Values estimated by a neural network for known or invented materials (not simulated directly):

According to ML-r2SCAN+rVV10, amorphous tungsten tin zirconium aluminum oxide (Sn/(W+Sn+Zr+Al) = 0.29, Zr/(W+Sn+Zr+Al) = 0.21, Al/(W+Sn+Zr+Al) = 0.14) (remark: a learned potential made the glass) has a formation energy E_f of -2.47 eV/atom.